Estimates for ideal, clean interfaces

* Pm-3m BaNbO3(110) on Pnma Sb2Se3(100): ML-r2SCAN+rVV10 (remark: this method failed a lab check: work of separation) interface separation energy 0.85 J/m2
* orthorhombic InVO$_4$(010) covered by fluorite-type DyH$_2$(111): ML-r2SCAN+rVV10 (remark: this method failed a lab check: work of separation) interface separation energy 2.17 J/m2
* spinel MgSc$_2$S$_4$(110) covered by tetragonal ZrO$_2$(001): ML-r2SCAN+rVV10 interface separation energy 1.43 J/m2
* cubic TaC(100) covered by tetragonal MnIr(112): ML-r2SCAN+rVV10 interface separation energy 2.89 J/m2
* cubic Nb$_3$Ge(111) covered by tetragonal V$_3$B$_2$(100): ML-r2SCAN+rVV10 interface separation energy 4.95 J/m2
* cubic LaS(100) covered by orthorhombic LaRh(111): ML-r2SCAN+rVV10 interface separation energy 1.26 J/m2
* trigonal Sm$_2$O$_2$S(0001) covered by cubic Si(111): ML-r2SCAN+rVV10 interface separation energy 1.72 J/m2
* hexagonal C(0001) covered by monoclinic TaSb$_2$(10$\bar{1}$): ML-r2SCAN+rVV10 interface separation energy 0.33 J/m2